Surrogate-model predictions:

[ML-DFT-r2SCAN] HfTiO4 [Cmmm]: double refraction = 0.241